Properties predicted by machine learning:

Compound, Space group, Case, Functional, Defect formation energy E_form of a closely spaced antisite pair [eV]
B37 C2 Cr3 Sc9 Ti10, "Cmcm, No. 63", "B–Sc antisite pair, charge: 0", ML-r2SCAN, 7.6
Al1 Ni1 O4 Sc1, "Imma, No. 74", "Ni–Sc antisite pair, charge: 0", ML-r2SCAN+U, 0.0
Al1 Cu1 Se4 Zn2, "I-4, No. 82", "Cu–Zn antisite pair, charge: 0", ML-r2SCAN+rVV10, 0.3
Cu1 La2 O12 Se4, "P21/c, No. 14", "Cu–La antisite pair, charge: 0", ML-r2SCAN, 2.8
bismuth antimonide (BiSb), "P63mc, No. 186", "Bi–Sb antisite pair, charge: 0", ML-r2SCAN+rVV10, 0.1
Bi1 La3 S6, "P21/m, No. 11", "La–S antisite pair, charge: 0", ML-r2SCAN, 5.7
C2 Ge1 Ta5, "I4/mcm, No. 140", "C–Ge antisite pair, charge: 0", ML-r2SCAN, 4.1
RhNbF8, C2/m, "F and Nb on each other's sites, charge: 0", ML-r2SCAN, 6.7